Estimated by a model fitted to DFT

We ran ML-predicted HSE06 hybrid DFT on scandium on the silicon site complexed with an interstitial oxygen atom in 4H-CSi [P63mc] and found that its binding energy (positive if they attract) (Sc_Si(-1) + O_i(0) → Sc_Si–O_i(-1)) is 0.73 eV.

When barium on the hafnium site complexed with rhenium on the hafnium site in m-HfO2 is calculated with ML-estimated HSE06 hybrid DFT, the binding energy (positive if they attract) (Ba_Hf(-2) + Re_Hf(+2) → Ba_Hf–Re_Hf(0)) is 1.29 eV.